Surrogate-model predictions

{"compound": "orthorhombic perovskite-type NaTaO3(001) covered by Ce(001)", "method": "ML-estimated r2SCAN+rVV10", "remark": "this method failed a lab check: a work of adhesion's change between two substrates", "work of separation [J/m²]": 1.7}
{"compound": "C40-type NbSi2(0001) covered by Ru(0001)", "method": "ML-estimated r2SCAN+rVV10", "remark": "this method has passed no lab check, and failed one on pairs that react", "work of separation [J/m²]": 4.8}
{"compound": "I4/mcm Mo5Si3(110) on P41212 SiO2(100)", "method": "ML-estimated r2SCAN+rVV10", "remark": "this method failed a lab check: work of separation", "work of separation [J/m²]": 2.6}
{"compound": "cubic HoTl(110)/cubic Fe4N(100) interface", "method": "ML-estimated r2SCAN+rVV10", "work of separation [J/m²]": 3.1}